Surrogate-model predictions

We ran ML-estimated r2SCAN+rVV10 on a V₂GaC(101̄0) [P6₃/mmc]/Ta₂C(011̄1) [P3̄m1] stack and found that its W_sep is 2.6 J/m^2. When a NbN(100) [Fm3̄m]/VB₂(101̄2) [P6/mmm] stack is calculated with ML-estimated r2SCAN+rVV10, the W_sep is 4.41 J/m^2.